Compound; Symmetry; Functional; Incompressibility [GPa]
GaUVN; P-6m2; ML-DFT-r2SCAN; 133
Be2CoSi3; I4cm; ML-DFT-r2SCAN; 146
NpCuSe2; P2_1/c; ML-DFT-r2SCAN; 66
Mg12V4InBi; Immm; ML-DFT-r2SCAN; 50.2